Neural-network predictions for possibly hypothetical materials (not first-principles results):

* Ca4Au5Zn2 intermetallic (space group P2/m, No. 10), (110) slab: ML-DFT (r2SCAN) γ_surf 0.76 J/m2